Predictions of a model fitted to DFT for possibly hypothetical materials.

[ML-DFT (r2SCAN)] Rb₃Au₃W₁₃S₃₂ in P6̄: optical dielectric constant calculated with r2SCAN = 7.2
[ML-HSE06, on the structure from r²SCAN+U] Cu₂HfO₃ in P4/nmm: ion-clamped dielectric constant = 4.9
[ML-DFT (r2SCAN)] Zr3Ni3Sb4 in I-43d: ion-clamped dielectric constant = 30
[ML-hybrid DFT (HSE06)] NaSb in P21/c: ion-clamped dielectric constant = 10